Estimates for ideal, clean interfaces

Crystal	Functional	Remark	Ideal work of separation [J m-2]
titanium nitride (001) on top of Ti-terminated Ti$_2$SC (0001)	surrogate r2SCAN+rVV10	this method has passed no lab check, and failed one on pairs that react	2.8
I4/mmm In(001) on P63/mmc Ta2AlC(0001)	surrogate r2SCAN+rVV10	-	3.1
Nb$_2$B$_3$ (111) [Cmcm]/TaRuSb (110) [F$\bar{4}$3m]	surrogate r2SCAN+rVV10	this method failed a lab check: work of separation	3.2
tantalum disilicide (10$\bar{1}$1) [P6$_4$22]/TiGa$_3$ (101) [I4/mmm]	surrogate r2SCAN+rVV10	-	3
Zr$_2$InN (0001) [P6$_3$/mmc]/tantalum diarsenide (10$\bar{1}$) [C2/m]	surrogate r2SCAN+rVV10	-	3.4
cobalt (110) [Fm$\bar{3}$m]/tantalum hemicarbide (0001) [P$\bar{3}$m1]	surrogate r2SCAN+rVV10	-	4.9
magnesium fluoride (100) [P4$_2$/mnm]/tin telluride (111) [Fm$\bar{3}$m]	surrogate r2SCAN+rVV10	-	0.2
P63/mmc Ti(0001) on I41/amd Mg2NF(001)	surrogate r2SCAN+rVV10	this method failed a lab check: work of separation	2
MnPd (110) [P4/mmm]/niobium disilicide (0001) [P6$_2$22]	surrogate r2SCAN+rVV10	-	3.4
P63/mcm Ti5Si3(10-10) on Pm-3m HoTl(110)	surrogate r2SCAN+rVV10	-	3
R-3m LiCoO2(10-14) on P-42m AgIn5Se8(001)	surrogate r2SCAN+rVV10	-	0.5
SmRh (110) [Pm$\bar{3}$m]/TaNi$_2$ (001) [I4/mmm]	surrogate r2SCAN+rVV10	-	3.4
I41md NbAs(103) on P4/mmm K2PtCl4(100)	surrogate r2SCAN+rVV10	this method failed a lab check: work of separation	0.3
ceria (111) [Fm$\bar{3}$m]/bismuth tetratitanate (201) [C2/c]	surrogate r2SCAN+rVV10	-	1.1
molybdenum digermanide (001) [Pnma]/KPrTe$_2$ (0001) [R$\bar{3}$m]	surrogate r2SCAN+rVV10	this method failed a lab check: work of separation	0.5
tantalum nitride (11$\bar{2}$0) [P$\bar{6}$m2]/CuBSe$_2$ (101) [I$\bar{4}$2d]	surrogate r2SCAN+rVV10	this method failed a lab check: work of separation	2.1
bismuth oxytelluride (112) [I4/mmm]/barium zincate (10$\bar{1}$0) [P3$_1$21]	surrogate r2SCAN+rVV10	-	1.5
P4/mmm CoPt(101) on Pm-3m RbCaF3(110)	surrogate r2SCAN+rVV10	this method failed a lab check: work of separation	0.7
Ta$_5$B$_6$ (010) [Cmmm]/manganese sulfide (100) [Fm$\bar{3}$m]	surrogate r2SCAN+rVV10	this method failed a lab check: work of separation	1.7
Ti$_5$Al$_2$C$_3$ (0001) [R$\bar{3}$m]/thulium (10$\bar{1}$1) [P6$_3$/mmc]	surrogate r2SCAN+rVV10	-	3
Gd$_3$GaO$_6$ (110) [Cmc2$_1$]/silicon disulfide (010) [Ibam]	surrogate r2SCAN+rVV10	-	0.3
cobalt distannide (101) [I4/mcm]/Y$_5$Ge$_3$ (10$\bar{1}$0) [P6$_3$/mcm]	surrogate r2SCAN+rVV10	-	2.3
Nb$_2$B$_3$ (010) [Cmcm]/hafnium oxide (11$\bar{1}$) [P2$_1$/c]	surrogate r2SCAN+rVV10	this method failed a lab check: work of separation	2.1
hafnium dodecaboride (100) [Fm$\bar{3}$m]/Nb$_3$Te$_4$ (10$\bar{1}$0) [P6$_3$/m]	surrogate r2SCAN+rVV10	-	1.7